Estimated by a model fitted to DFT

estimated r²SCAN+rVV10 predicts that α-Ga(001) on top of hexagonal Cr2AlC(0001) has a work of separation of 3.92 J/m². estimated r²SCAN+rVV10 predicts that orthorhombic RuSb2(010) on top of rhombohedral B6As(10-11) has a work of separation of 1.64 J/m². estimated r²SCAN+rVV10 predicts that CrB-type NiB(010) on top of orthorhombic Nb2C(201) has a work of separation of 4.08 J/m². estimated r²SCAN+rVV10 predicts that cubic CdF2(111) on top of triclinic Bi4O7(010) has a work of separation of 0.61 J/m². estimated r²SCAN+rVV10 predicts that orthorhombic ScAlO3(100) on top of orthorhombic YAlO3(100) has a work of separation of 3.78 J/m². estimated r²SCAN+rVV10 gives Rh(111) bonded to YSi(111) (CrB type) (remark: this method has passed no lab check, and failed one on pairs that react) a work of separation of 3.92 J/m². estimated r²SCAN+rVV10 gives tetragonal Nb4O5(201) on top of cubic ZrO2(111) (remark: this method failed a lab check: work of separation) a work of separation of 1.41 J/m². estimated r²SCAN+rVV10 predicts that monoclinic TaAs2(10-1) on top of full-Heusler Co2FeAl(111) has a work of separation of 3.17 J/m². estimated r²SCAN+rVV10 gives Pm-3m ScPt3(100) on Pm-3m ScRh3(111) a work of separation of 3.94 J/m². estimated r²SCAN+rVV10 predicts that Pm-3m Sc3InN(110) on Fm-3m BaSe(100) (remark: this method failed a lab check: work of separation) has a work of separation of 0.93 J/m². estimated r²SCAN+rVV10 gives monoclinic HgCdO2(100) on top of stannite-type Cu2CdSnTe4(101) a work of separation of 0.68 J/m². estimated r²SCAN+rVV10 predicts that P-3m1 MgBe2N2(10-11) on Fm-3m CaS(100) has a work of separation of 0.47 J/m².